Machine-learning estimates for real and hypothetical materials:

1. Sc2Pd2BiSb [F-43m]: ML-DFT-HSE06 ΔEf -1.03 eV/atom
2. La2ZnMgO6 [R-3]: ML-r²SCAN+U total (electronic + ionic) dielectric constant 29.5